Pt<sub>2</sub>Si (100) deposited on Hf<sub>5</sub>Si<sub>3</sub> (10-10)
functional: ML-r2SCAN+rVV10
contact potential difference Φ(Pt<sub>2</sub>Si) − Φ(Hf<sub>5</sub>Si<sub>3</sub>): 1.60 eV

AlInLi<sub>2</sub>S<sub>4</sub> in I-4
functional: ML-r2SCAN meta-GGA
maximum d<sub>33</sub> over all directions: 5.1 pC/N

Sr (111) bonded to Ti-terminated 211 MAX-type Ti<sub>2</sub>GaC (0001)
functional: ML-r2SCAN+rVV10
interfacial distance: 3.01 Å

Co<sub>4</sub>Cu<sub>11</sub>Ni<sub>2</sub> in R-3m
functional: ML-r2SCAN meta-GGA
Fermi-level spin polarization: -43 %